Estimates for ideal, clean interfaces

1. ScPt₃(100)/Bi₂TeO₅(100) stack: ML-estimated r2SCAN+rVV10 (remark: this method failed a lab check: work of separation) work of separation 1.9 J/m²
2. P4/mmm MnIr(112) on R-3c InF3(10-14): ML-estimated r2SCAN+rVV10 (remark: this method failed a lab check: work of separation) work of separation 1.99 J/m²
3. Pnma Sb2Se3(100) on R3m BaTiO3(11-20): ML-estimated r2SCAN+rVV10 work of separation 0.53 J/m²
4. Ca₂Sn(100)/BaS₃(001) stack: ML-estimated r2SCAN+rVV10 work of separation 1.52 J/m²
5. P4/mmm FePt(100) on R-3 ZnSnF6(01-12): ML-estimated r2SCAN+rVV10 (remark: this method failed a lab check: work of separation) work of separation 0.93 J/m²
6. P63/mmc NiSb(10-10) on Pnma Ca2Sn(100): ML-estimated r2SCAN+rVV10 (remark: this method failed a lab check: work of separation) work of separation 1.52 J/m²
7. LaS(100)/tetragonal YSi₂(001) stack: ML-estimated r2SCAN+rVV10 work of separation 1.87 J/m²
8. Ti₈Se₃(001)/Al(110) stack: ML-estimated r2SCAN+rVV10 work of separation 2.42 J/m²
9. Pm-3m CoGa(110) on P6/mmm NbB2(0001): ML-estimated r2SCAN+rVV10 work of separation 4.67 J/m²
10. Nb₂AlC(101̄0)/Th(111) stack: ML-estimated r2SCAN+rVV10 work of separation 2.45 J/m²
11. Nb₃Sn(110)/YbIn(110) stack: ML-estimated r2SCAN+rVV10 work of separation 2.96 J/m²
12. Na(100)/LaSn₃(100) stack: ML-estimated r2SCAN+rVV10 work of separation 1 J/m²
13. AlTi₄N₃(0001)/Ru(101̄1) stack: ML-estimated r2SCAN+rVV10 work of separation 6.34 J/m²
14. CdZnTe₂(100) [zincblende (110)]/KBr(100) stack: ML-estimated r2SCAN+rVV10 work of separation 0.19 J/m²
15. Fd-3m MgCu2(100) on Fd-3m LaNi2(110): ML-estimated r2SCAN+rVV10 work of separation 2.54 J/m²
16. RbTmO₂(101̄4)/cubic C(110) stack: ML-estimated r2SCAN+rVV10 work of separation 1.14 J/m²